Estimates for ideal, clean interfaces

* Pd$_{2}$B(010) [Pnnm]/CoAl(110) [Pm$\bar{3}$m] junction: ML-r2SCAN+rVV10 separation work 3.3 J/m²
* In(001) [I4/mmm]/Ho$_{2}$O$_{2}$Se(0001) [P$\bar{3}$m1] junction: ML-r2SCAN+rVV10 (remark: this method failed a lab check: work of separation) separation work 0.6 J/m²